Estimates only: a machine-learned model predicted what each named method would give, and no value below is a calculation or measurement. Some random noise has been added.

ML-r2SCAN puts the film-substrate work of separation (including relaxation, with the impurity remaining on the surface where it is more stable) for Ru(0001) on B-type pentoxide-type Nb2O5(111) with 1.4e15 atoms/cm² of F trapped beneath the film (remark: not checked against measurements) at 0.2 J m⁻².
Note that the ML-r2SCAN work of separation (relaxed, with the impurity staying on whichever surface gives the lower energy) for the interface between Bi(0001) and W-ended CuAl2-type W2B(001) containing an amount of S equivalent to 1.29 ML (remark: not checked against measurements) is about 0.1 J m⁻².
The ML-r2SCAN number for the relaxed adhesion energy (work per area to split the interface, minimized over which surface keeps the impurity) of V-ended aluminium diboride-type VB2(0001) covered first with 2/3 ML of S and then with Ir(111) (remark: not checked against measurements) is 0.9 J m⁻².
For the relaxed separation work (lower of the values for leaving the impurity on the film or on the substrate) of the Ni(111)/ZrO2(001) (baddeleyite type) interface after the addition of F at an areal density of 13.7 nm^-2 (remark: this method failed a lab check: a work of adhesion's change between two substrates), ML-r²SCAN+rVV10 yields about 1.7 J m⁻².
